Estimates, from a fitted model

For each compound: ML-estimated volume per atom [Å^3]; ML-estimated formation enthalpy [eV/atom]; ML-estimated bulk modulus B [gigapascals]; ML-estimated thermal conductivity [W/(cm K)]; ML-estimated H_V [gigapascals]
VSeH₉C₃NO₅ 9.5 -0.77 20.5 0.0153 1.67
F₄K₀.₀₄Na₁.₉₆O₂W (space group Pbcn, no. 60) 14.1 -2.71 32.8 0.0144 2.05
Cs₂Pd 43 -0.11 12.4 0.0077 0.60
Si₂₃Sb₄ (space group Pm3̄n, no. 223) 21 0.03 78 0.131 7.9
SnPI5NFO4 27 -1.00 14.9 0.0097 1.59
NiVCoGa 12.2 -0.27 188 0.099 5.8
Cs₃MnCrO₈ 19.4 -1.84 26.6 0.0111 2.11
MgPr₂PtO₆ 12.3 -2.76 164 0.0322 10.2
HoCuS₂O₈ 12.3 -2.03 65 0.0229 4.81
Cs₃Tm₂Ni₃Cl₁₅ 27 -1.93 20.0 0.0089 1.24
ZnS₃P₃O₁₆ (space group P1̄, no. 2) 12.4 -1.88 36.8 0.0228 4.22
AgAsH₆ 11.8 0.21 15.4 0.0130 1.16
H₅C₁₄Cl₅ 13.8 0.05 9.8 0.0350 1.97
Mn₄.₅Al₀.₅Ge₃ 13.9 -0.20 119 0.0395 7.7
K2RuI6 38 -0.80 14.0 0.0061 0.79
YIn₂ 25 -0.56 63 0.161 2.06
Rb2Ni2O3 19.3 -1.33 38.1 0.0269 3.30
Dy₀.₉₅Er₀.₀₅ 31 -0.06 41.7 0.082 0.52
CrGaAg2 16.1 -0.01 94 0.273 1.99
Zr2CrAgSb4 22 -0.45 85 0.100 2.96
ZnMo6Pd14 14.6 -0.14 220 0.310 3.65
CeHgAsO 20 -1.82 75 0.0156 3.44
K2PtN2 20 -0.20 38.2 0.0340 2.63
Li₃ScB₂S₆ 18.2 -1.27 38.6 0.0203 2.74
KCo₂Pb₉ 27 -0.02 40.4 0.085 1.10
VLiH2O4 10.6 -1.89 32.2 0.0228 2.62
Co₂P₄H₁₄O₁₅ 9.6 -1.41 32.1 0.0198 2.79
Nb(FeSi)₆ 11.9 -0.43 201 0.070 13.4
CaSe₂Br₆H₄ (space group P2₁/c, no. 14) 24 -0.77 13.9 0.0066 0.71
ZrCr2Si2C 12.7 -0.51 173 0.078 10.6
H3CSeF3O4 11.4 -1.24 15.3 0.0110 1.07
AlSeO₃F 12.1 -2.27 53 0.0307 5.7